## ZnO/MgₓZn₁₋ₓO (x = 0.0625) heterostructure on Al₀.₅₆₂₅Ga₀.₄₃₇₅N(0001)
ML-HSE06 + SOC results
remark: this method failed a lab check
band offset VBM(ZnO) − VBM(Mg₀.₀₆₂₅Zn₀.₉₃₇₅O): 0.04 eV